# Properties predicted by machine learning for known or invented materials (not first-principles results)

ML-r2SCAN + spin-orbit coupling run on SrTm2O4 in Pnma, #62 finished: spin-orbit-induced spin splitting in the conduction band = 0.0 meV